Estimates for ideal, clean interfaces

Cmc21 Zn2PN3(100) with a Pm-3m TaIr3(111) overlayer was studied in ML-predicted r2SCAN+rVV10 (remark: this method failed a lab check: work of separation), where its interface separation energy equals 2.22 J/m².
Within ML-predicted r2SCAN+rVV10, Pm-3m MgAu(110) with a Pm-3m NbIr3(111) overlayer is found to have an interface separation energy of 3.31 J/m².
I-42d ZnSnP2(110) with a Pnma NdScO3(001) overlayer was studied in ML-predicted r2SCAN+rVV10, where its interface separation energy equals 1.28 J/m².
Within ML-predicted r2SCAN+rVV10, P-421m BaTe3(101) with a Pm-3m Cu3Au(111) overlayer (remark: this method failed a lab check: work of separation) is found to have an interface separation energy of 1.24 J/m².
C2/c ZnSiO3(110) with a P42/mnm IrO2(100) overlayer was studied in ML-predicted r2SCAN+rVV10 (remark: this method failed a lab check: work of separation), where its interface separation energy equals 1.6 J/m².
Fm-3m BaO(100) with a P21/c XeF4(10-2) overlayer was studied in ML-predicted r2SCAN+rVV10, where its interface separation energy equals 1 J/m².
Within ML-predicted r2SCAN+rVV10, R-3 CaPdF6(11-20) with a Pm-3m ScAl3(111) overlayer (remark: this method failed a lab check: work of separation) is found to have an interface separation energy of 3.96 J/m².
a film of NiAl(110) on O-terminated PdCoO2(0001) (delafossite structure) was studied in ML-predicted r2SCAN+rVV10 (remark: this method has passed no lab check, and failed one on pairs that react), where its work of interfacial separation per unit area equals 3.74 J/m².
Within ML-predicted r2SCAN+rVV10, Cmce FeSi2(010) on R-3c InF3(10-14) is found to have an interface separation energy of 1.58 J/m².
Cmcm ZrSi(001) with an I4/mcm Cr5B3(112) overlayer was studied in ML-predicted r2SCAN+rVV10, where its interface separation energy equals 3.92 J/m².
P21/m HfTe3(001) with a P63/mmc Hf(0001) overlayer was studied in ML-predicted r2SCAN+rVV10, where its interface separation energy equals 2.4 J/m².
Pnma TcP3(100) with a Fm-3m Ir2P(111) overlayer was studied in ML-predicted r2SCAN+rVV10 (remark: this method failed a lab check: work of separation), where its interface separation energy equals 2.92 J/m².
Within ML-predicted r2SCAN+rVV10, Pm-3m PdCu3(110) with a P6/mmm LaGa2(10-12) overlayer is found to have an interface separation energy of 2.95 J/m².
P63/mmc VP(10-10) with a P4/mmm TiAl(101) overlayer was studied in ML-predicted r2SCAN+rVV10, where its interface separation energy equals 3.26 J/m².
Within ML-predicted r2SCAN+rVV10, Cmcm AgCuS(010) with an I4/mmm Gd2BiO2(001) overlayer (remark: this method failed a lab check: work of separation) is found to have an interface separation energy of 2.12 J/m².
Within ML-predicted r2SCAN+rVV10, Cmc21 K2Se3(110) with a P-3m1 Ni2In3(0001) overlayer (remark: this method failed a lab check: work of separation) is found to have an interface separation energy of 1.26 J/m².